# ML estimates (not calculations)

ML-r2SCAN+rVV10 with HSE06 band edges run on monolayer WSe2 on VSe2 (remark: this method failed a lab check) finished: Schottky barrier to the conduction band = 1.56 eV
ML-r2SCAN+rVV10 run on C₄H₆AgN₃ (space group I4̄2d) finished: formation enthalpy = 0.01 eV per atom
ML-PBEsol + SOC run on lanthanum rhodium arsenide LaRh₃As₂ (space group P6/mmm) finished: resistivity ρ at 300 K = 52 micro-ohm cm
an ML model of a dielectric-dependent hybrid + SOC run on β-AlIn0.25Ga0.75O3/β-Al0.5In0.5GaO3 on β-Ga2O3(010) (remark: this method failed a lab check) finished: conduction-band offset (β-Al₀.₅In₀.₅GaO₃ minus β-AlIn₀.₂₅Ga₀.₇₅O₃) = -0.74 eV
ML-DD-RSH-CAM run on silver scandium tin sulfide AgScSnS₃ (space group Cmcm), Sc self-interstitial (remark: further charges may be stable) finished: transition level ε(+/0) measured from the VBM = 1.66 eV
ML-DFT-r2SCAN run on Cu₄Ni₂Sb₁₅Rh₅Au₁₀ (space group I4̄2m) finished: plasma energy = 3.48 eV
ML-DFT-r2SCAN run on LiRuSiO₄ (space group P4₁22), (110) surface finished: ionization potential = 4.60 eV
ML-DFT-HSE06 run on RaCaGe (space group P4/nmm), Ge vacancy (remark: further charges may be stable) finished: transition level ε(+/0) measured from the VBM = 0.63 eV